Values estimated by a neural network for real and hypothetical materials (not simulated directly).

According to ML-DFT (r2SCAN), a (100) slab of CaCd(O2)2 (P21/c) (from the bulk band edges) has an ionization potential of 5.19 eV.

According to ML-hybrid DFT (HSE06), a (100) slab of beta-calcium metaphosphate (from the bulk band edges) has an ionization potential of 9.84 eV.

At the ML-hybrid DFT (HSE06) level, a (10-2) slab of Li4Be3Zn4O9 (P21/c) (from the bulk band edges) shows an ionization potential of 6.46 eV.

At the ML-r2SCAN+rVV10 level, the (001) surface of PbSe (Cmcm) (from the bulk band edges) shows an ionization potential of 4.99 eV.

At the ML-DFT (r2SCAN) level, a (001) slab of KLiScNbO5 (P4/nmm) (from the bulk band edges) shows an ionization potential of 4.31 eV.

At the ML-r2SCAN+rVV10 level, a (001) slab of CuAl2PS2 (I-4m2) (from the bulk band edges) shows an ionization potential of 4.93 eV.

According to ML-DFT (r2SCAN), a (001) slab of Zn4Sn3O10 (I4/mmm) (from the bulk band edges) has an ionization potential of 6.49 eV.

According to ML-DFT (r2SCAN), a (0001) slab of B15C24N13 (P-6) (from the bulk band edges) has an ionization potential of 5.11 eV.

According to ML-hybrid DFT (HSE06), a (001) slab of bismuth oxide (Bi2O3) (Pnma) (from the bulk band edges) has an ionization potential of 5.81 eV.

At the ML-hybrid DFT (HSE06) level, a (001) slab of Ag2InGaTe4 (I-42m) (from the bulk band edges) shows an ionization potential of 4.97 eV.

According to ML-hybrid DFT (HSE06), the (10-11) surface of BaCaGa4O8 (P-31m) (from the bulk band edges) has an ionization potential of 7.06 eV.

According to ML-hybrid DFT (HSE06), a (010) slab of Ti3GaSb3Pb4O19 (P2/c) (from the bulk band edges) has an ionization potential of 6.61 eV.